Estimates from a network trained on simulations for possibly hypothetical materials (not first-principles results)

compound & symmetry & case & method & remark & result \\
\hline
AcO_x-inserted amorphous SiO2/HfO2 & - & - & ML-r²SCAN & a learned potential made the glass; this method failed a lab check; the HfO2 is largely crystalline & Vth change -0.599 V \\
Mo host with Cd solute at T = 400 K & - & - & ML-r²SCAN & - & GB segregation free energy -1.04 eV \\
potassium beryllium fluoroborate & R32, rhombohedral & - & ML-r²SCAN & - & hole eff. mass 3.3 m_e \\
melt-quenched amorphous Te-Si-Zr-Se (31 at.% Si, 17 at.% Zr and 9 at.% Se, balance Te) & - & - & ML-r2SCAN with HSE06's shift & a learned potential made the glass; this method failed a lab check & predicted optical band gap (Tauc) 1.21 eV \\
NaTe2Zn & P4/nmm, tetragonal & neutral vacant zinc site, at the Zn-rich extreme & ML-r2SCAN+rVV10 & - & defect formation energy 1.39 eV \\
CrO2Rb & Pbcm, orthorhombic & - & ML-r²SCAN & - & average electron effective mass 2.75 m_e \\
CeAl & Cmcm & (110) surface & ML-r²SCAN & - & surface energy σ 1.15 J/m^2 \\
NiGe3Ir6 & I-43m & (110) surface & ML-RPBE & - & DFT (RPBE) adsorption energy for H* -0.51 eV \\
Ti5Ge3 on AlGaSb2(110) & - & - & ML-r2SCAN with HSE06 band edges & this method failed a lab check & electron injection barrier 0.38 eV \\
Dy3In6Cu2Au & P2/c & - & ML-r²SCAN & - & ħω_p 3.52 eV \\
Li8O6Pu & R-3, rhombohedral & T = 300 K & ML-r²SCAN & - & lattice thermal conductivity without isotope scattering 4.0 W/m·K \\
Bi3Ta on amorphous ZrO2 & - & - & ML-r²SCAN & a learned potential made the glass; this method failed a lab check & Φm,eff 4.35 eV \\
AlGaN2(010) [wurtzite (10-10)]/Rb2Te(111) & - & - & ML-r2SCAN+rVV10 & this method failed a lab check & work of separation 0.54 J/m^2 \\
Co6Ir & C2/m & (10-1) surface & ML-r²SCAN & - & surface energy σ 2.54 J/m^2 \\
amorphous Dy2Si2O7 on monolayer WSe2 & - & - & ML-r2SCAN with hybrid band edges & a learned potential made the glass; this method failed a lab check; 4f levels left out & conduction band offset (Dy2Si2O7 relative to WSe2) 2.15 eV \\
GaHf3Mn8 & P3m1, trigonal & - & ML-r²SCAN & - & formation enthalpy -0.14 eV/atom \\